Estimates, from a fitted model

Table. ML-estimated S-wave velocity [m/s].
SrBe2Sb2 | 2600
Ge5 Ni2 Ti4 | 3500
Au1 Ca1 Pd2 Sb2 | 1600
Na4Ca3Si2N6 | 4300
Li1 Si1 Tb1 | 3300
Zr1.12Ir0.9212Rh0.0588Sb0.9 | 2500
Er1.92Sm0.08CuGa4O10 | 3200
Ba1 Ga1 Sn1 V3 | 2600
K0.2Rb0.8GaCl4 | 1500
Sc1 Zn13 | 2700
C1 Ir3 | 2800
C1 Nb2 Te1 | 2900
Mg3 Si2 | 4500
Ho1 O6 Sb1 Sr2 | 3500
Co1 Ga1 Sb2 | 2600
Al1 Cu1 Se4 Sn1 | 2100
Ge0.1Sn0.9 | 1800
Fe2 Lu3 Ru3 Sb3 | 2300
As7 Cu9 Y2 Zn3 | 2300
Ru3Sn (space group P63/mmc) | 2700
Nb0.85Mn0.15C0.964 | 4900
Mg1.6Zn0.4Si0.44Sn0.55Bi0.01 | 3300
Ag3 Cu11 S16 | 2100